Estimated by a model fitted to DFT

* Fm-3m Ni(110) on P6/mmm NbAu2(10-11): surrogate r²SCAN+rVV10 W_sep 3.8 J m-2
* B27-TiB(210) grown on tetragonal Cs2HgO2(001): surrogate r²SCAN+rVV10 (remark: this method failed a lab check: work of separation) W_sep 1.3 J m-2
* P42/mnm IrO2(110) on P4/mmm TiAl(001): surrogate r²SCAN+rVV10 W_sep 6.1 J m-2
* rhombohedral HgIn(01-12) grown on trigonal SrSb2O6(11-20): surrogate r²SCAN+rVV10 (remark: this method failed a lab check: work of separation) W_sep 1.2 J m-2
* Fd-3m SrPd2(111) on P4/mmm MnPd(001): surrogate r²SCAN+rVV10 W_sep 2.2 J m-2
* enargite Cu3AsS4(010) grown on trigonal MgCl2(0001): surrogate r²SCAN+rVV10 W_sep 0.2 J m-2
* P21/m TaSe3(001) on Fd-3m Gd2Ti2O7(110): surrogate r²SCAN+rVV10 (remark: this method failed a lab check: work of separation) W_sep 0.4 J m-2
* cubic FeRh(110) grown on cubic TiRu(111): surrogate r²SCAN+rVV10 W_sep 4.1 J m-2
* Fm-3m Rh(100) on P-3m1 CaZn2As2(10-11): surrogate r²SCAN+rVV10 (remark: this method failed a lab check: work of separation) W_sep 2.3 J m-2
* Zn(0001) on MoC(10−11) (tungsten carbide structure): surrogate r²SCAN+rVV10 (remark: this method has passed no lab check, and failed one on pairs that react) W_sep 2.5 J m-2
* cubic Laves phase HfMo2(110) grown on fcc Pd(111): surrogate r²SCAN+rVV10 W_sep 5.2 J m-2
* P4/nmm AgLaOS(001) on Pnma BaCu2S2(100): surrogate r²SCAN+rVV10 W_sep 1.6 J m-2